Estimated by a model fitted to DFT

Within surrogate r2SCAN+rVV10, the interface between lanthanum (001) and N-terminated tantalum nitride (11−21) (ε-TaN structure) (remark: this method has passed no lab check, and failed one on pairs that react) is found to have a work of separation of 3.1 J/m². a film of zirconium (0001) on BaMg2As2 (0001) was studied in surrogate r2SCAN+rVV10 (remark: this method failed a lab check: work of separation), where its work of separation equals 1.6 J/m². a film of hafnium digermanide (001) on BaMg2P2 (0001) was studied in surrogate r2SCAN+rVV10 (remark: this method failed a lab check: work of separation), where its work of separation equals 1 J/m². a film of lithium orthotantalate (001) on K2HgO2 (001) was studied in surrogate r2SCAN+rVV10, where its work of separation equals 0.4 J/m².